Estimated by a model fitted to DFT

| Compound | Space group | System | Theory | Remark | Result |
|---|---|---|---|---|---|
| wurtzite GaN | P63mc | Ge on Ga's site next to interstitial Be | ML-estimated HSE06 | - | pairing energy (positive if bound) for Ge_Ga¹⁺ + Beᵢ²⁺ + 2 e⁻ ⇌ (Ge_Ga-Beᵢ)¹⁺ 0 eV |
| C-type Sc₂O₃ | - | pair made of B replacing Sc and B replacing Sc | surrogate HSE06 | shallow levels aren't counted | donor ionization energy (1+/0) 4.65 eV |
| CaF2 | Fm-3m | Mo on Ca's site next to Ti on Ca's site | ML-predicted HSE06 | shallow levels aren't counted | (2+/1+) defect level above the top of the valence band 5.66 eV |
| 4H-SiC | P63mc | Ga on C's site next to Sc on Si's site | estimated HSE06 | shallow levels aren't counted | (1-/2-) defect level above the top of the valence band 2.27 eV |